Cr9Si7 (P4/ncc)
functional: ML-r²SCAN
modulus of rigidity (G): 121 GPa

NiS (10-11) (R3m) covered by KMgF3 (100) (Pm-3m), coincidence cell 3
functional: ML-r²SCAN+rVV10
remark: this method failed a lab check
ideal work of separation: 0.42 J m⁻²

LaTi7N8 (No. 225)
functional: ML-r²SCAN
predicted energy band gap: 0.00 eV

In0.1875Al0.625Ga0.1875As–In0.75Al0.25P heterointerface on a (001) In0.75Al0.25As substrate
functional: ML-HSE06 + SOC
remark: this method failed a lab check
conduction band offset ΔEc (positive if lower in the first layer): -0.07 eV

CdSe/CdS0.0625Te0.9375 on InSb(110)
functional: ML-HSE06 + SOC
remark: this method failed a lab check
conduction band offset ΔEc (positive if lower in the first layer): 0.74 eV

a-Al0.47Si0.27Y0.26O1.635
functional: ML-r²SCAN
remark: a learned potential made the glass
energy of formation (E_form): -3.26 eV atom⁻¹

ScIn2P2 (I4/mmm)
functional: ML-r²SCAN
electrical resistivity at 300 K: 29.3 μΩ·cm

Zr6TaV3W2 (No. 8)
functional: ML-r²SCAN
remark: without LO-TO splitting
ω_max(Γ): 254 cm-1

Mg(0001) on SnO2(100) (rutile structure)
functional: ML-r²SCAN+rVV10 with HSE06 band edges
φBn: -0.72 eV

AgMg2GaS4 (I-42m), (001) surface
functional: ML-r²SCAN
surface energy: 0.81 J m⁻²

a-Ge0.26Se0.39S0.35
functional: ML-r²SCAN+rVV10
remark: a learned potential made the glass
formation energy relative to the pure elements: -0.20 eV atom⁻¹

Ca3Si in contact with amorphous HfSiO4
functional: ML-r²SCAN
remark: a learned potential made the glass; this method failed a lab check
effective workfunction Φ_eff: 3.62 eV

Al0.4375Ga0.5625As–In0.5625Al0.4375As0.5625P0.4375 heterointerface on a (001) In0.0625Al0.9375As substrate
functional: ML-HSE06 + SOC
remark: this method failed a lab check
conduction band offset ΔEc (positive if lower in the first layer): -0.14 eV

a-SiO2/a-HfO2 heterostructure with a ternary oxide interlayer of 75 cation% Lu and 25 cation% Mo
functional: ML-r²SCAN
remark: a learned potential made the glass; this method failed a lab check; the HfO2 is largely crystalline
ΔVth: -0.153 V

(100)-oriented Cr5Ge3 surface (No. 15)
functional: ML-RPBE
adsorption energy of atomic sulfur at the GGA-RPBE level: -1.44 eV

bilayer NiCu2Se4
functional: ML-r²SCAN+rVV10
remark: this method failed a lab check
W_sep: 0.481 J m⁻²

Mn2Ga4Fe7Sn8Te (No. 99)
functional: ML-r²SCAN
modulus of rigidity (G): 44.7 GPa

silver gallium oxide (No. 122)
functional: ML-r²SCANh
static relative permittivity: 10.4

NbSe2/WSi2N4 monolayer junction
functional: ML-r²SCAN+rVV10 with HSE06 band edges
remark: this method failed a lab check
φBn: 2.36 eV

Y3Fe2Ni7 (R-3m), (0001) surface
functional: ML-r²SCAN
DFT-r2SCAN adsorption energy of atomic hydrogen: -0.83 eV

MoSi2 (110) (I4/mmm) contact on As2Se3 (010) (P21/c)
functional: ML-r²SCAN+rVV10 with HSE06 band edges
remark: this method failed a lab check
φBn: 1.08 eV

Re (0001)/WSi2N4 monolayer junction
functional: ML-r²SCAN+rVV10
work of adhesion W_adh for rigid separation: 0.48 J m⁻²

Pd5Se2 (No. 59)
functional: ML-r²SCAN+rVV10
incompressibility: 133 GPa

a-Ga0.19Ge0.16As0.33Te0.17S0.15
functional: an ML model of a learned potential
ρ: 4.68 g/cm³